NbGdSr2O6 [Pm, #6] was studied in ML-DFT (r2SCAN), where its F_vib(1000 K) equals -276 meV atom⁻¹.